Estimated by a model fitted to DFT

cubic PdCu3(110)/hexagonal AuSn(10-11) interface by surrogate r²SCAN+rVV10 → work of separation per unit area 2.56 J/m^2
cubic YPt3(100)/orthorhombic CoGe2(110) interface by surrogate r²SCAN+rVV10 → work of separation per unit area 3.92 J/m^2
Immm Na2PtO2(001) on P-4m2 AlGaAs2(100) [zincblende (110)] by surrogate r²SCAN+rVV10 → work of separation per unit area 0.38 J/m^2
R-3c Al2O3(0001) on R-3 ZnGeO3(0001) by surrogate r²SCAN+rVV10 → work of separation per unit area 2.14 J/m^2
WC-type ZrTe(10-10)/pyroxene-type BiGaO3(001) interface by surrogate r²SCAN+rVV10 (remark: this method failed a lab check: work of separation) → work of separation per unit area 0.29 J/m^2
tetragonal Sn(110)/hexagonal AuSn(0001) interface by surrogate r²SCAN+rVV10 → work of separation per unit area 1.85 J/m^2
P-4m2 AlInAs2(001) [zincblende (100)] on P-4m2 AlGaAs2(001) [zincblende (100)] by surrogate r²SCAN+rVV10 → work of separation per unit area 1.1 J/m^2
anti-ThCr2Si2-type Gd2BiO2(101)/tetragonal Sn(110) interface by surrogate r²SCAN+rVV10 → work of separation per unit area 0.7 J/m^2
hcp Os(0001)/cubic Ni3Ge(111) interface by surrogate r²SCAN+rVV10 → work of separation per unit area 4.77 J/m^2
P6/mmm TaB2(10-11) on Pm-3m TiRu(111) by surrogate r²SCAN+rVV10 → work of separation per unit area 3.92 J/m^2
hexagonal Mo2GaC(0001)/bcc Na(100) interface by surrogate r²SCAN+rVV10 → work of separation per unit area 1.6 J/m^2
monoclinic CoGe(001)/cubic BaSnO3(100) interface by surrogate r²SCAN+rVV10 (remark: this method failed a lab check: work of separation) → work of separation per unit area 2 J/m^2
cubic Ir(111)/cubic BeS(111)B interface by surrogate r²SCAN+rVV10 (remark: this method failed a lab check: work of separation) → work of separation per unit area 1.91 J/m^2
TiSi2(010) (Fddd)/AlB2-type YbSi2(11-20) interface by surrogate r²SCAN+rVV10 → work of separation per unit area 1.82 J/m^2
P4/mmm MnGa(001) on P4mm BaTiO3(100) by surrogate r²SCAN+rVV10 (remark: this method failed a lab check: work of separation) → work of separation per unit area 2.58 J/m^2
Pnma Ca2Sn(100) on R-3c ScBO3(10-11) by surrogate r²SCAN+rVV10 → work of separation per unit area 1.07 J/m^2